Estimated by a model fitted to DFT

Interstitial C adjacent to one Mn atom in place of a host Ga atom in wurtzite GaN [P63mc] was studied in ML-estimated HSE06 (remark: shallow levels aren't counted), where its E_C − ε(+1/0) equals 1.85 eV.

Within surrogate HSE06, the F_i defect adjacent to the Be interstitial in monoclinic ZrO2 is found to have a pair binding energy at total charge +1 of 0.9 eV.

K substituting for Si immediately neighbouring S substituting for Si in diamond cubic Si was studied in ML-HSE06 (remark: shallow levels aren't counted), where its transition level above valence band (0/-1) equals 0.93 eV.

The Cd_Hf-W_Hf pair in HfO2 [Pca21] was studied in surrogate HSE06 (remark: shallow levels aren't counted), where its -6/-8 charge-state transition energy above the VBM equals 5.96 eV.

Within ML-HSE06, the 0 state of Pd(i) in GeO2 (rutile) is found to have an activation energy for migration of 0.35 eV.

Within ML-predicted HSE06, the Mg_Si-Sc_Si complex in β-Si3N4 (remark: shallow levels aren't counted) is found to have a transition level above valence band (-1/-2) of 1.36 eV.

Within ML-HSE06, one Te atom in place of a host O atom and the H_i defect side by side in β-Ga2O3 is found to have a binding energy with pair and constituents neutral of 0.13 eV.

Within ML-HSE06, Se substituting for O directly beside Sc at a site normally held by Ce in fluorite CeO2 is found to have a binding energy (positive if they attract) (Sc_Ce(-1) + Se_O(+4) → Sc_Ce–Se_O(+3)) of 1.84 eV.

Within ML-HSE06, O at an interstitial site adjacent to I occupying one O site in HfZrO4 [Pc] (an ordered alloy) (remark: shallow levels aren't counted) is found to have a ε(+5/+3) − E_V of 0.57 eV.

Interstitial Cu in the +2 charge state in germanium was studied in ML-predicted HSE06, where its migration barrier equals 0.2 eV.

Within ML-HSE06, the Ti_Mo-Cl_i complex in bulk 2H-MoS2 is found to have a binding energy for Ti_Mo(-1) + Cl_i(+1) → Ti_Mo–Cl_i(0) of 1.15 eV.

Substitutional lanthanum on the aluminum sublattice paired with a molybdenum atom occupying an aluminum site in α-Al2O3 was studied in ML-HSE06 (remark: shallow levels aren't counted), where its ε(-2/-3) above the valence band maximum equals 7.99 eV.